ML estimates for materials that may not exist (not calculations)

Task: estimate the ML-r²SCAN result for Ba2 Na3 O6 Te1 (C2/m).
Answer: electron effective mass m_n* (density of states) 1.75 m_e

Q: What does ML-r²SCAN+rVV10 give for Cl6 Fr2 Na1 Y1 (Fm-3m)?
A: The electron effective mass m_n* (density of states) is 4.6 m_e.